Within ML-r2SCAN, Ca3SiN3H [C2/c] is found to have a hole mass of 3.13 m0.

Sr4FeRuO8 [Cmmm] was studied in ML-r2SCAN+U, where its hole mass equals 2.59 m0.

Within ML-r2SCAN, Fr3CsY4F16 [Cmcm] is found to have a hole mass of 12.5 m0.

Within ML-r2SCAN, SnP2O7 [Pnnm] is found to have a hole mass of 5.0 m0.

Within ML-r2SCAN+rVV10, KPtNSe3 [Cmcm] is found to have a hole mass of 0.77 m0.

Y2ZnS4 [Pnma] was studied in ML-r2SCAN, where its hole mass equals 0.94 m0.

Al2V2B2WO14 [P321] was studied in ML-r2SCAN+U, where its hole mass equals 6.1 m0.

Within ML-r2SCAN, Sc4Ga2O9 [P21/c] is found to have a hole mass of 7.1 m0.

ScMnGaO5 [Pnma] was studied in ML-r2SCAN+U, where its hole mass equals 3.3 m0.

NaTiI4 [P2/m] was studied in ML-r2SCAN+U+rVV10, where its hole mass equals 2.81 m0.

Ba2NbO(SbO4)2F [P21] was studied in ML-r2SCAN, where its hole mass equals 5.2 m0.

Within ML-r2SCAN+rVV10, TlIn7S8 [R3m] is found to have a hole mass of 0.78 m0.

CsNdGe2S6 [Ibam] was studied in ML-r2SCAN+rVV10, where its hole mass equals 1.47 m0.

Within ML-r2SCAN, SrGe4(AsO4)6 [R-3] is found to have a hole mass of 13.6 m0.

LiYO2 [R-3m] was studied in ML-r2SCAN+rVV10, without spin-orbit coupling, averaged at 300 K, over all directions, where its direction-averaged hole mass equals 1.99 m0.

Within ML-r2SCAN+rVV10, Sr6In5Sb3As2P4 [P21/c] is found to have a hole mass of 0.37 m0.

Within ML-r2SCAN+U, LuMoO4 [C2/c] is found to have a hole mass of 5.1 m0.

Fe2CoO2F5 [Cc] was studied in ML-r2SCAN+U, where its hole mass equals 5.4 m0.

Within ML-r2SCAN, Cu2MoO6 [Fddd] is found to have a hole mass of 2.60 m0.

Rb3SeS2 [Immm] was studied in ML-r2SCAN+rVV10, where its hole mass equals 2.73 m0.

Li3CaHfScN4 [P3112] was studied in ML-r2SCAN, where its hole mass equals 0.71 m0.

Within ML-r2SCAN, Ba2Sr2BeO5 [P-1] is found to have a hole mass of 2.57 m0.

HgH2SeI2 [Cmc21] was studied in ML-r2SCAN+rVV10, where its hole mass equals 1.48 m0.

Sc2InS4 [P-1] was studied in ML-r2SCAN, where its hole mass equals 1.01 m0.

FeC6O6N2H6Se2F6 [P-1] was studied in ML-r2SCAN+U+rVV10, where its hole mass equals 19.4 m0.

CuBTeS [Cc] was studied in ML-r2SCAN, where its hole mass equals 0.47 m0.

LiIn5Se8 [C2] was studied in ML-r2SCAN+rVV10, where its hole mass equals 0.99 m0.

Within ML-r2SCAN+U, V6InSiO16 [P1] is found to have a hole mass of 9.5 m0.

Within ML-HSE06 with spin-orbit coupling where it matters, averaged at 300 K, over all directions, BaAl2P2 [P21212] is found to have an average hole effective mass (HSE06) of 0.70 m0.

Within ML-r2SCAN+U, ZrTiVO6 [Pmn21] is found to have a hole mass of 7.8 m0.

Within ML-r2SCAN+U, Ti2SnO6 [I41/amd] is found to have a hole mass of 2.35 m0.

Within ML-r2SCAN, B2Ru2O7 [Fd-3m] is found to have a hole mass of 2.39 m0.